Estimates, from a fitted model

For each compound: ML-estimated bandgap [electron volts]; ML-estimated melting point [kelvin]
Pr₀.₃Bi₁.₇HgS₄ | 1.28 1064
NaCuPS₃ | 2.61 857
SnGa2Se4 | 1.84 1050
NaMg₄V₄NO₁₇ | 2.98 1227
NaEr₇S₁₁ | 2.58 1843
EuCd2Bi0.04Sb1.96 (P-3m1) | 0.48 1129
Li₂Ca₂HfAg₂F₁₂ | 5.45 1005
Pb₂₁H₁₄Cl₁₆O₂₀ | 3.59 761
RbSr₂Ta₃O₁₀ | 3.76 1917
SrHf₀.₇Ti₀.₃O₃ | 3.79 2610
Si₀.₈C₀.₂O₂ | 8.08 1185
EuBiMo2O9 | 3.06 1365
Dy0.2Er1.8Mo3S12 | 1.70 1225
Cs₀.₇₇Rb₀.₂₃GaS₂ | 3.73 1158
Rb4SnN3 | 1.14 821
ZnTe₈Be₄Ga₂ | 1.82 1333